Estimates for ideal, clean interfaces

Calculations on Pb (001) deposited on Ta2Si (101) with estimated r2SCAN+rVV10 (remark: this method has passed no lab check, and failed one on pairs that react) yield an interface separation energy of 1.76 J/m². With estimated r2SCAN+rVV10, we obtain for Pnma TiSi(001) on Pnma Pd3B(110) a work of separation per unit area of 3.19 J/m². Calculations on Pnnm CuSe2(010) on Fm-3m K2S(110) with estimated r2SCAN+rVV10 (remark: this method failed a lab check: work of separation) yield a work of separation per unit area of 0.61 J/m². With estimated r2SCAN+rVV10, we obtain for Fddd TiGe2(111) on Fm-3m CoO(100) (remark: this method failed a lab check: work of separation) a work of separation per unit area of 1.06 J/m². Calculations on monoclinic BiVO4 (11-1) grown on rhombohedral MgCN2 (01-12) with estimated r2SCAN+rVV10 yield a work of separation per unit area of 0.5 J/m². Calculations on pyrochlore Gd2Sn2O7 (110) grown on cubic GaP (110) with estimated r2SCAN+rVV10 yield a work of separation per unit area of 0.94 J/m². Calculations on Fm-3m LaSe(100) on P63/mmc Hf(10-10) with estimated r2SCAN+rVV10 yield a work of separation per unit area of 1.8 J/m². Calculations on Ir (001) deposited on PbF2 (111) with estimated r2SCAN+rVV10 (remark: this method failed a lab check: a work of adhesion's change between two substrates) yield an interface separation energy of 1.03 J/m².